Compound; Symmetry; System; Functional; Remark; Result
Y3AsCu2; P4/mmm; -; ML-DFT (r2SCAN); -; bulk modulus 78 GPa
Y6Ir5Au intermetallic; Cmmm; -; ML-DFT (r2SCAN); -; lowest plasmon frequency 12 eV
Ca2SrMg2; P4/mbm; -; ML-r2SCAN+rVV10; -; cohesive energy per atom with spin-orbit coupling (SOC) 2.1 eV/atom
CaSrSiGa; R3m; -; ML-r2SCAN+rVV10; -; reflectivity at 550 nm 41 %
HgCa16Ge15O48; P-1; -; ML-r2SCANh; -; density 5.4 g/cc
La3Pu2Sn5Bi5 intermetallic; Cm; -; ML-r2SCAN+rVV10; -; E_coh 4.1 eV/atom
P4/mmm MnIr(110) on R-3m LaCuO2(01-12); -; -; ML-r2SCAN+rVV10 with HSE06 band edges; this method failed a lab check; p-type Schottky barrier 2.2 eV
GeS2; I-42d; P at the S position, at the chemical potential limit most favorable to the defect; ML-r2SCAN with HSE06 band edges; further charges may be stable; defect formation energy of the +2 charge state for EF at the valence band edge 0.3 eV
Mg2Zr4Pd10Pt3; Pmm2; -; ML-DFT (r2SCAN); -; predicted band gap in the presence of spin-orbit coupling 0.0 eV
Cu2SnTe3 (copper tin telluride); Imm2; -; ML-r2SCAN+rVV10; -; longitudinal wave speed cL 3.7 km s⁻¹
In2PdAl intermetallic; P4/mmm; -; ML-DFT (r2SCAN); -; hyperbolic window width 0.00 eV
Y4MgFeAg8Pt3; C2; -; ML-DFT (r2SCAN); -; −ε1/ε2 at 633 nm 0.4